# Output of a DFT surrogate for possibly hypothetical materials (not first-principles results)

At the ML-r²SCAN+rVV10 level, Ba₄Mg₃Cu₅Rh₂ [P1, triclinic] shows a magnetic moment of 0.00 μB/atom.